Compound	Symmetry	System	Functional	Ionisation energy [eV]
tetragonal Mg3CdTe4	P-4m2, #115	(116) face, from the bulk band edges	ML-r2SCAN+rVV10	5.99
orthorhombic CsAsO3	P2_12_12_1, #19	(010) face, from the bulk band edges	ML-r²SCAN	7.31